formula, symmetry, case, method, remark, result
tetragonal Sb2SnSe7, P4/m, -, ML-r2SCAN+rVV10, -, ΔHf -0.16 eV/atom
monoclinic Cd3TeS2, Cc, (010) facet, ML-r2SCAN+rVV10, -, ionization potential (IP) 5.94 eV
monoclinic FePtSi2, P21/c, -, ML-DFT (r2SCAN), -, shear modulus μ 99 GPa
F-43m GaSb(110) on R-3 CaPtF6(01-12), -, -, ML-r2SCAN+rVV10 with HSE06 band edges, -, valence-band offset (GaSb minus CaPtF6) 3.92 eV
"crystalline Ti3YN4–a-HfO2 interface, interfacial oxygen 2 nm⁻²", -, -, ML-DFT (r2SCAN), a learned potential made the glass; this method failed a lab check, "Φm,eff 4.05 eV"
tetragonal NaZn2GaSe4, I-42m, "Ga diffusion via vacancies, ion charge: 1, path: the easiest", ML-r2SCAN on a learned potential's paths, -, diffusion energy barrier 1.18 eV
tetragonal Mg2CoIr5Ge2, P4/mbm, "(Mg_Co + Co_Mg) defect complex, charge: 0", ML-DFT (r2SCAN), -, total energy change on exchanging the positions of two nearby atoms 0.24 eV
rhombohedral Sc2CO, R-3m, (10-14) facet, ML-DFT (r2SCAN), -, electron work function 3.36 eV